1. CdSnF6 in R-3, Al on Sn's site: ML-DD-RSH-CAM (remark: further charges may be stable) transition level above valence band (0/-1) 4.6 eV
2. AuNi2Sn in Fm-3m: ML-PBEsol with spin–orbit coupling resistivity at 300 K 12 μΩ cm
3. amorphous Fe-B-Ta (40 at.% B and 14 at.% Ta, balance Fe): ML-r2SCAN (remark: a learned potential made the glass; the modulus is about 15% above a fully relaxed glass's) Young's modulus 226 GPa
4. double-layer CrGeTe3: ML-r²SCAN+rVV10 (remark: this method failed a lab check) work of separation 0.29 J/m²
5. AgScSnS4 in Imma: ML-r²SCAN+rVV10 hole mass 0.8 m_e
6. amorphous HfO2–CoSc interface: ML-r2SCAN (remark: a learned potential made the glass) unrelaxed work of separation 3.6 J/m²
7. ScCr2Ga3Si4 in P-3m1: ML-r2SCAN formation energy -0.2 eV/atom
8. Rb2BrCl5 in P21/m, (100) surface: ML-r2SCAN surface energy 0.1 J/m2
9. NiIrSn4 in P4/mmm: ML-r2SCAN formation energy -0.2 eV/atom
10. Cu2CdSiSe3S in Cc: ML-r²SCANh static dielectric constant 10
11. Hf4Se in P2/c, (100) surface: ML-r2SCAN work function 3.8 eV
12. Al7GaFe4Ge4 in C2/m: ML-r2SCAN predicted band gap 0.0 eV